{"formula": "MnS3Zr", "sg": "P2_1/m", "xc": "ML-DD-r2SCANH with spin-orbit coupling", "predicted band-gap energy [eV]": 1.36}
{"formula": "B2EuF4O4P", "sg": "Aea2", "xc": "ML-DFT-HSE06", "predicted band-gap energy [eV]": 3.19}
{"formula": "O12SiV5", "sg": "P2/m", "xc": "ML-DFT-HSE06", "predicted band-gap energy [eV]": 1.65}
{"formula": "KPS5Si", "sg": "P2_1/c", "xc": "ML-DFT-HSE06", "predicted band-gap energy [eV]": 3.73}
{"formula": "GaSc3O6", "sg": "R-3", "xc": "ML-DFT-HSE06", "predicted band-gap energy [eV]": 6.29}
{"formula": "CoFe2Ga4In2La4O19", "sg": "P-1", "xc": "ML-DFT-HSE06", "predicted band-gap energy [eV]": 3.01}
{"formula": "magnesium silicon arsenide", "sg": "I-42d", "xc": "ML-GW (G0W0@r2SCAN)", "predicted band-gap energy [eV]": 2.11}
{"formula": "As2MgSn", "sg": "I-42d", "xc": "ML-QSGW", "predicted band-gap energy [eV]": 1.69}
{"formula": "C19H10ClYO4", "sg": "Cc", "xc": "ML-DFT-HSE06", "predicted band-gap energy [eV]": 3.41}
{"formula": "Cu2F6In", "sg": "C2/m", "xc": "ML-DFT-HSE06", "predicted band-gap energy [eV]": 0.00}
{"formula": "AsCs4H5O16Se3", "sg": "P2_1", "xc": "ML-DFT-HSE06", "predicted band-gap energy [eV]": 5.75}
{"formula": "Ag2LaO4", "sg": "C2/c", "xc": "ML-DFT-HSE06", "predicted band-gap energy [eV]": 1.63}
{"formula": "As2Ba3O16P4", "sg": "C2/c", "xc": "ML-DFT-HSE06", "predicted band-gap energy [eV]": 6.26}
{"formula": "C8H15NO2", "sg": "P-1", "xc": "ML-DFT-HSE06", "predicted band-gap energy [eV]": 6.29}
{"formula": "IMn3Ni2O24P6", "sg": "P1", "xc": "ML-DFT-HSE06", "predicted band-gap energy [eV]": 1.53}
{"formula": "Na6NiO8", "sg": "Fm-3m", "xc": "ML-DFT-HSE06", "predicted band-gap energy [eV]": 2.25}
{"formula": "In24Nb7O56Pa", "sg": "Fmm2", "xc": "ML-DFT-HSE06", "predicted band-gap energy [eV]": 3.36}
{"formula": "Rb2SnTe4Zr", "sg": "Pbcm", "xc": "ML-DD-r2SCANH with spin-orbit coupling", "predicted band-gap energy [eV]": 1.08}
{"formula": "BaNi13As2N6", "sg": "C2/m", "xc": "ML-DFT-HSE06", "predicted band-gap energy [eV]": 0.00}
{"formula": "K6Na2O35Ta12", "sg": "Pmma", "xc": "ML-DFT-HSE06", "predicted band-gap energy [eV]": 2.45}
{"formula": "Ca3KO6Ru", "sg": "R-3c", "xc": "ML-DFT-HSE06", "predicted band-gap energy [eV]": 2.90}
{"formula": "BiO5Sr3", "sg": "P2_1/m", "xc": "ML-HSEsol", "predicted band-gap energy [eV]": 0.90}
{"formula": "CaHf7O15", "sg": "P2_1", "xc": "ML-DFT-HSE06", "predicted band-gap energy [eV]": 5.97}
{"formula": "CuBe2AlTe4", "sg": "I-42m", "xc": "ML-DFT-HSE06", "predicted band-gap energy [eV]": 2.26}